Machine-learning estimates, not calculations

Formula & Method & Remark & Result \\
\hline
Ca(111) on Ni2Si(100) (Co2Si structure) & ML-r2SCAN+rVV10 & this method has passed no lab check, and failed one on pairs that react & separation work 2.65 J/m2 \\
lithium(110) deposited on ditungsten boride (101) & ML-r2SCAN+rVV10 & this method has passed no lab check, and failed one on pairs that react & separation work 2.6 J/m2 \\
Fddd TiSi2(111) on Fm-3m RbCl(110) & ML-r2SCAN+rVV10 & this method failed a lab check: work of separation & ideal work of separation (W$_{sep}$) 0.3 J/m2 \\
YNi$_2$(110)/Nb$_3$Au(110) junction & ML-r2SCAN+rVV10 & - & ideal work of separation (W$_{sep}$) 4.65 J/m2 \\
tantalum monoboride (111)/titanium(10$\bar{1}$1) junction & ML-r2SCAN+rVV10 & - & ideal work of separation (W$_{sep}$) 5.05 J/m2 \\
CuAu$_3$(100)/HfRu(100) junction & ML-r2SCAN+rVV10 & - & ideal work of separation (W$_{sep}$) 4.09 J/m2 \\
indium arsenide (100)/aluminum antimonide (110) junction & ML-r2SCAN+rVV10 & - & ideal work of separation (W$_{sep}$) 0.89 J/m2 \\
Zr$_2$Ni(110)/V$_3$S(101) junction & ML-r2SCAN+rVV10 & - & ideal work of separation (W$_{sep}$) 3.66 J/m2 \\
Cmcm HfTe5(010) on Fm-3m InTe(111) & ML-r2SCAN+rVV10 & - & ideal work of separation (W$_{sep}$) 0.33 J/m2 \\
RbHoS$_2$(0001)/wurtzite copper(I) iodide (10$\bar{1}$0) junction & ML-r2SCAN+rVV10 & - & ideal work of separation (W$_{sep}$) 0.27 J/m2 \\
titanium(0001)/barium sulfide (100) junction & ML-r2SCAN+rVV10 & this method failed a lab check: work of separation & ideal work of separation (W$_{sep}$) 1.33 J/m2 \\
indium bismuthide (001)/copper cadmium tin sulfide (001) junction & ML-r2SCAN+rVV10 & this method failed a lab check: work of separation & ideal work of separation (W$_{sep}$) 0.33 J/m2 \\
I4/mmm Pt2Si(112) on C2/m TiO(201) & ML-r2SCAN+rVV10 & - & ideal work of separation (W$_{sep}$) 2.86 J/m2 \\
SmSI(0001)/beryllium aluminate (100) junction & ML-r2SCAN+rVV10 & - & ideal work of separation (W$_{sep}$) 0.36 J/m2 \\
C2/m NbAs2(001) on R-3c Ga2O3(01-12) & ML-r2SCAN+rVV10 & this method failed a lab check: work of separation & ideal work of separation (W$_{sep}$) 2.09 J/m2 \\
bismuth(0001)/rubidium telluride (111) junction & ML-r2SCAN+rVV10 & this method failed a lab check: work of separation & ideal work of separation (W$_{sep}$) 0.19 J/m2 \\